# Neural-network predictions (not first-principles results)

CuSe₂ (010) on a ZrN (100) substrate, lattice match 2 by ML-r2SCAN+rVV10 (remark: this method failed a lab check) → work of separation 2.1 J/m²